(111)-oriented Ba3Co2As6Pt surface [Fm-3m] by ML-RPBE -> WF 3.26 eV
Rh(111) on In2O3(01−12) (corundum structure) by ML-r2SCAN+rVV10 with HSE06 band edges -> electron Schottky barrier 0.12 eV